Machine-learning estimates, not calculations

At the ML-estimated HSE level, S on C's site next to Se on Si's site in 4H-SiC (space group P63mc) shows a binding energy E$_b$ for S$_\text{C}^{×}$ + Se$_\text{Si}^{×}$ → (S$_\text{C}$-Se$_\text{Si}$)$^{×}$ (positive if bound) of 1.56 eV.
At the ML-HSE level, a Se dopant on a S site complexed with a Li dopant on a Mo site in 2H-molybdenum(IV) sulfide shows a binding energy E$_b$ for Li$_\text{Mo}$′′′ + Se$_\text{S}^{×}$ → (Li$_\text{Mo}$-Se$_\text{S}$)′′′ (positive if bound) of 0.01 eV.
At the estimated HSE level, a La dopant on a Si site complexed with a Ge dopant on a Si site in β-trisilicon tetranitride (space group P6$_3$/m) shows a binding energy E$_b$ for Fermi level in the middle of the gap (positive if bound) of -0.02 eV.
At the ML-predicted HSE level, a native Si interstitial complexed with a Hf dopant on a Si site in quartz (silicon(IV) oxide) (space group P3$_2$21) shows a binding energy E$_b$ for neutral pair from neutral constituents (positive if bound) of 0.93 eV.
At the surrogate HSE level, Mg on In's site next to interstitial N in InGaZnO4 (space group P2/m) (an ordered alloy) shows a binding energy E$_b$ for Fermi level in the middle of the gap (positive if bound) of 1.17 eV.
According to ML-HSE, the F interstitial complexed with an Y dopant on a Ga site in gallium mononitride has a binding energy E$_b$ for Y$_\text{Ga}^{×}$ + F$_\text{i}$′ → (Y$_\text{Ga}$-F$_\text{i}$)′ (positive if bound) of 0.76 eV.
According to estimated HSE, the Fe interstitial complexed with a substitutional O dopant in diamond (carbon) has a binding energy E$_b$ for O$_\text{C}^{•}$ + Fe$_\text{i}^{•}$ → (O$_\text{C}$-Fe$_\text{i}$)$^{••}$ (positive if bound) of 1.37 eV.
According to surrogate HSE, the vanadium interstitial complexed with a Hf dopant on an Al site in alpha-aluminium oxide (space group R-3c) has a binding energy E$_b$ for Hf$_\text{Al}^{•}$ + vanadium$_\text{i}^{••}$ → (Hf$_\text{Al}$-vanadium$_\text{i}$)$^{•••}$ (positive if bound) of -0.7 eV.
According to ML-predicted HSE, the Be interstitial complexed with a Br dopant on an O site in rutile germanium oxide (space group P4$_2$/mnm) has a binding energy E$_b$ for Fermi level at the conduction band minimum (positive if bound) of -0.11 eV.
At the ML-predicted HSE level, an In dopant on a Zr site complexed with a Ca dopant on a Zr site in monoclinic zirconium oxide shows a binding energy E$_b$ for Fermi level in the middle of the gap (positive if bound) of -0.27 eV.
According to ML-HSE, the N interstitial complexed with an As dopant on a Hf site in monoclinic hafnium dioxide has a binding energy E$_b$ for As$_\text{Hf}^{•}$ + N$_\text{i}^{•••}$ → (As$_\text{Hf}$-N$_\text{i}$)$^{••••}$ (positive if bound) of 0.55 eV.
According to estimated HSE, a Ta dopant on a Zn site complexed with a Si dopant on a Zn site in zinc monoxide has a binding energy E$_b$ for Fermi level in the middle of the gap (positive if bound) of -2.18 eV.